# Approximate values from a learned model for known or invented materials (not calculations)

ZnTe (space group F-43m), Er on Zn's site / ML-HSE06 (remark: further charges may be stable; 4f levels left out) / charge-state transition level (0/-) referenced to the VBM: 2.23 eV
triclinic KTe2F9 (space group P-1, triclinic), antimony substitutional on tellurium / ML-HSE06 (remark: further charges may be stable) / charge-state transition level (0/-) referenced to the VBM: 2.37 eV
GaAl3O6 (space group R-3), Mg on Ga's site / ML-r2SCAN with HSE06 band edges (remark: further charges may be stable) / charge-state transition level (0/-) referenced to the VBM: 1.40 eV
tetragonal Ba2OTe (space group P4/nmm, tetragonal), platinum substitutional on oxygen / ML-HSE06 (remark: further charges may be stable) / charge-state transition level (0/-) referenced to the VBM: 1.91 eV
orthorhombic ScTaO4 (scandium tantalum oxide) (space group Pnc2, orthorhombic), manganese substitutional on scandium / ML-HSE06 (remark: further charges may be stable) / charge-state transition level (0/-) referenced to the VBM: 2.86 eV
cubic ordered Rb0.875Li0.125Si (space group Pa-3, cubic), vacancy on the rubidium sublattice / ML-HSE06 (remark: further charges may be stable) / charge-state transition level (0/-) referenced to the VBM: 0.39 eV
MgAl3SnN5 (space group C2221), N vacancy / ML-DD-RSH-CAM (remark: further charges may be stable) / charge-state transition level (0/-) referenced to the VBM: 4.31 eV
BaGe2O5 (space group Cmce), Cl on O's site / ML-r2SCAN with HSE06 band edges (remark: further charges may be stable) / charge-state transition level (0/-) referenced to the VBM: 3.77 eV